Machine-learning estimates for materials that may not exist (not simulated directly).

Within ML-DFT-r2SCAN, La2NiTi3O10 (I-4m2, No. 119) is found to have a strongest infrared line wavenumber of 193 cm-1.
Within ML-r2SCAN+U, trigonal hafnium molybdate (P-31c, No. 163) is found to have a predicted E_g^SOC of 3.74 eV.